Surrogate-model predictions

HfZrO4 [Pc], Ba on Zr's site next to interstitial O, an ordered alloy | surrogate HSE06 | binding energy (positive if they attract) (Ba_Zr(0) + O_i(0) → Ba_Zr–O_i(0)): 1.39 eV
fluorite cerium(IV) oxide, Ca_{Ce}-In_{Ce} complex | ML-estimated HSE06 (remark: shallow levels aren't counted) | transition level above valence band (0/-1): 0.81 eV
zircon-type ZrSiO4, As_{Si}-V_{Zr} complex | ML-HSE06 | binding energy (positive if they attract) (between neutral defects): 4.28 eV
monoclinic ZrO2 [P21/c], In on Zr's site next to Sn on Zr's site | ML-HSE06 | binding energy (positive if they attract) (Fermi level at the conduction band's bottom): -0.18 eV
cubic gallium(III) phosphide, Re_{Ga}-Ti_{Ga} complex | ML-estimated HSE06 | binding energy (positive if they attract) (Fermi level at mid-gap): 0.24 eV
β-silicon nitride, Ge_{Si}-Re_{Si} complex | surrogate HSE06 | binding energy (positive if they attract) (Ge_Si(-2) + Re_Si(-1) → Ge_Si–Re_Si(-3)): -0.33 eV
MgO [Fm-3m], Na migration by the interstitial mechanism, rock-salt, charge +1 | ML-HSE06 | migration barrier: 1.1 eV
monoclinic hafnium dioxide, Sc_{Hf}-Mn_{i} complex | surrogate HSE06 (remark: shallow levels aren't counted) | transition level above valence band (+1/0): 3.05 eV
IGZO [P2/m], Mg_{In}-Sr_{In} complex, modeled as an ordered alloy | surrogate HSE06 | binding energy (positive if they attract) (Mg_In(-1) + Sr_In(-1) → Mg_In–Sr_In(-2)): -0.31 eV
bixbyite indium sesquioxide, N_{O}-Sb_{In} complex | estimated HSE06 | binding energy (positive if they attract) (N_O(+4) + Sb_In(+2) → N_O–Sb_In(+6)): -2.43 eV
silicon carbide [F-43m], C-vacancy-assisted migration of C-site Sn, 3C, singly positive | ML-r2SCAN | migration barrier: 7.08 eV
zinc-blende indium(III) phosphide [F-43m], B_{In}-Na_{In} complex | ML-predicted HSE06 (remark: shallow levels aren't counted) | transition level below conduction band (0/-1): 1.13 eV
c-silicon, N_{Si}-Cr_{i} complex | ML-estimated HSE06 | binding energy (positive if they attract) (Fermi level at the valence band's top): 0.72 eV
zinc telluride [F-43m], Te-vacancy-assisted migration of Te-site Se, zinc-blende, singly positive | ML-predicted HSE06 | migration barrier: 1.8 eV
Si2N2O [Cmc21], O on N's site next to Se on O's site | ML-HSE06 | binding energy (positive if they attract) (between neutral defects): 0.44 eV
diamond-cubic Ge [Fd-3m], O on Ge's site next to interstitial O | ML-HSE06 (remark: shallow levels aren't counted) | transition level above valence band (+2/+1): 0.11 eV
cubic yttrium(III) oxide, Ga_{Y}-Na_{i} complex | estimated HSE06 (remark: shallow levels aren't counted) | transition level above valence band (+1/-1): 4.69 eV
wurtzite GaN [P63mc], C on Ga's site next to Se on N's site | surrogate HSE06 (remark: shallow levels aren't counted) | transition level above valence band (+1/0): 3.07 eV
CuAu-I ordered InGaAs2 [P-4m2], Ge on In's site next to a vacancy of Ga, an ordered alloy | ML-HSE06 (remark: shallow levels aren't counted) | transition level above valence band (-1/-2): 0.35 eV
diamond (carbon), Al_{C}-F_{C} complex | estimated HSE06 | binding energy (positive if they attract) (Al_C(-1) + F_C(-2) → Al_C–F_C(-3)): 2.92 eV
CdTe [F-43m], vanadium migration by the interstitial mechanism, zinc-blende, charge +3 | ML-estimated r2SCAN | migration barrier: 1.05 eV
monoclinic gallia, C_{O}-V_{Ga} complex | ML-HSE06 | binding energy (positive if they attract) (between neutral defects): 5.95 eV
alpha-quartz germanium oxide [P3121], F_{O}-K_{Ge} complex | estimated HSE06 | binding energy (positive if they attract) (F_O(+1) + K_Ge(-1) → F_O–K_Ge(0)): 2.83 eV
gallium antimonide-I, Lu_{Ga}-Ti_{Ga} complex | ML-estimated HSE06 | binding energy (positive if they attract) (Lu_Ga(0) + Ti_Ga(+1) → Lu_Ga–Ti_Ga(+1)): 0.05 eV